Rough figures, taken from calculations and perturbed at random

| Compound | Case | Method | Remark | Result |
|---|---|---|---|---|
| monoclinic ZrO2 | Nb_Zr-O_i complex | approximate HSE06 | - | ε(-1/-2) above the valence band maximum 4.12 eV |
| corundum (Al2O3) | Ge on Al's site next to N on O's site | approximate HSE06 | some electrons of Ge_Al(-3) may be the host's own | binding energy (positive if they attract) (Fermi level at the conduction band's bottom) -1.2 eV |